At the ML-r2SCAN+U level, Co1 O16 Sb3 Sn4 [P1] shows a mean sound velocity vm of 3.96 km/s.